Q: What does ML-DFT-r2SCAN give for V_{N}^{0} in Ba3Ga3N5 (P-1, #2) (N-rich)?
A: The formation energy is 1.97 eV.

Task: estimate the ML-DFT-r2SCAN result for a neutral P vacancy in SrCoP2O7 (P21/c) (P-rich).
Answer: formation energy 11.23 eV

Task: estimate the ML-DFT-r2SCAN result for v_{V}^{0} in BiV (P-6m2, #187) (V-rich).
Answer: formation energy 0.28 eV

Task: estimate the ML-DFT-r2SCAN result for V_{Cl}^{0} in BiClO5Rb2Zn3 (Pc, #7) (Cl-rich).
Answer: formation energy 3.84 eV

Q: What does ML-DFT-r2SCAN give for V_{O}^{0} in Hf7O56P16Ta (P1, #1) (O-rich)?
A: The formation energy is 3.70 eV.

Task: estimate the ML-DFT-r2SCAN result for V_{Ni}^{0} in AsCaNi (P-6m2, #187) (Ni-rich).
Answer: formation energy 0.38 eV

Q: What does ML-DFT-r2SCAN give for v_{O}^{0} in AlO8SrV4 (F-43m, #216) (O-rich)?
A: The formation energy is 5.80 eV.

Task: estimate the ML-DFT-r2SCAN result for V_{O}^{0} in BBaF2GaO3 (P-62c, #190) (O-rich).
Answer: formation energy 5.49 eV

Task: estimate the ML-DFT-r2SCAN result for a neutral Na vacancy in Na3AlC (Pm-3m) (Na-rich).
Answer: formation energy 0.47 eV

Q: What does ML-DFT-r2SCAN give for v_{S}^{0} in InMgS4V (Imma, #74) (S-rich)?
A: The formation energy is 2.63 eV.

Task: estimate the ML-DFT-r2SCAN result for V_{O}^{0} in CsO5TaTi (Pnma, #62) (O-rich).
Answer: formation energy 5.77 eV

Task: estimate the ML-DFT-r2SCAN result for a neutral Ca vacancy in SrCa3Ni2 (C2/m) (Ca-rich).
Answer: formation energy 1.38 eV